Properties predicted by machine learning for known or invented materials (not first-principles results):

Crystal & Symmetry & Method & K/μ \\
\hline
HfPdSb2 & C2 & ML-r²SCAN+rVV10 & 2.8 \\
ScRh4Al5 & P4/mmm & ML-r2SCAN meta-GGA & 1.7 \\
CoRh2SnAl4 & R-3m & ML-r2SCAN meta-GGA & 2.2 \\
Hf3Mo2Ag & P4/mmm & ML-r2SCAN meta-GGA & 3.1 \\